Rough figures, taken from calculations and perturbed at random

At the approximate HSE06 hybrid DFT level, diffusion of interstitial Si in zincblende gallium phosphide (F-43m, cubic) (charge state +2) shows a migration barrier for 3D diffusion of 1.3 eV.
At the approximate r2SCAN meta-GGA level, the S–vacancy pair moving on the O sublattice in β-gallium oxide (C2/m, monoclinic) (charge state 0) shows an E<sub>m</sub> along [0 1 0] of 3.23 eV.